Provenance: each value below was estimated by a machine-learned model emulating the named method, and none was calculated or measured. Some random noise has been added.

The value we adopt for the estimated r2SCAN+rVV10 relaxed work of adhesion of the interface between Pb(001) and ζ-Fe2N-type Mo2C(111) containing Cl at a dose of 1.3e15 cm^-2 (remark: this method has passed no lab check, and failed one on pairs that react) is about 1.62 J/m².
The table lists the estimated r2SCAN+rVV10 relaxed separation energy per unit area for a film of Ir(111) on B-ended VB2(0001) (aluminium diboride structure) with 11.1 Cl atoms per square nanometre at the interface (remark: this method has passed no lab check, and failed one on pairs that react) as 1.2 J/m².
If you need the interfacial work of separation for the In(101)/Al-ended 211 MAX-type Ti2AlN(0001) interface after the addition of H at a coverage of 1.14 ML (remark: not checked against measurements), estimated r2SCAN gives about 0.7 J/m².
What does estimated r2SCAN+rVV10 give for the work of separation after relaxation of Sb(0001) on matlockite-type LaOBr(001) with H at a coverage of 1.89 ML between them (remark: this method failed a lab check: a work of adhesion's change between two substrates)? 0.2 J/m².
For Ag(001) in contact with Al2O3(0001) (corundum structure) across an interface containing P impurities at 1.0e15 cm⁻² (remark: this method failed a lab check: a work of adhesion's change between two substrates), the estimated r2SCAN+rVV10 film-substrate work of separation (including relaxation, with the impurity remaining on the surface where it is more stable) is 0.7 J/m2.
Based on estimated r2SCAN, the work of separation (relaxed, with the impurity staying on whichever surface gives the lower energy) for the Re(0001)-on-YVO4(100) (zircon structure) interface carrying F at 0.86 monolayer coverage (remark: not checked against measurements) is estimated at about 0.0 J/m2.
In estimated r2SCAN, the relaxed separation work associated with the Ru(0001)/molybdite-type MoO3(100) junction incorporating N impurities at 8.7e14 cm⁻² (remark: not checked against measurements) is 0.0 J/m2.
Modelling the interface between Pt3Sn(111) and S-ended 211 MAX-type Ti2SC(0001) containing 8.7 atoms/nm² of Mn (remark: this method has passed no lab check, and failed one on pairs that react) with estimated r2SCAN+rVV10, one finds that the relaxed interfacial work of separation is 3.2 J/m2.
The work of separation (relaxed, with the impurity staying on whichever surface gives the lower energy) that estimated r2SCAN+rVV10 assigns to Au(001) bonded to delafossite-type PtCoO2(01-12) with 1.0e15 atoms/cm² of F in between (remark: this method has passed no lab check, and failed one on pairs that react) is about 1.67 J/m².
Evaluating the relaxed separation work (lower of the values for leaving the impurity on the film or on the substrate) for the Ta(110)/Pd2Si(10-11) (Fe2P structure) interface with a sheet density of 3.5e14 S atoms per cm² (remark: not checked against measurements) with estimated r2SCAN gives about 1.6 J/m².
Modelling In(101) bonded to rock salt-type VN(001) with Mg at 1/2 monolayer coverage in between (remark: this method has passed no lab check, and failed one on pairs that react) with estimated r2SCAN+rVV10, one finds that the separation energy per unit area (after relaxation, impurity kept on the side that minimizes the energy) is about 1.5 J/m².
Estimated r2SCAN | the Cu(111)/Ta-ended ε-Fe2N-type Ta2N(0001) interface after the addition of N at a coverage of 1/2 ML (remark: not checked against measurements) | work of separation | 1.76 J/m2
The entry for rutile-type TiO2(100) coated with Os(0001), with H at 2/3 monolayer coverage at the boundary (remark: this method failed a lab check: a work of adhesion's change between two substrates) records the estimated r2SCAN+rVV10 impurity-modified work of separation as 0.7 J/m2.
Turning to Sb(0001) in contact with B-ended ZrB2(0001) (aluminium diboride structure) across an interface containing 3.8 atoms/nm² of N (remark: this method has passed no lab check, and failed one on pairs that react), the estimated r2SCAN+rVV10 relaxed adhesion energy (work per area to split the interface, minimized over which surface keeps the impurity) amounts to 1.0 J/m2.
